La2O3/Al2O3-doped SiO2 glass (17.4 mol% La2O3 and 2.4 mol% Al2O3) by ML-r2SCAN meta-GGA (remark: a learned potential made the glass) → static dielectric constant 9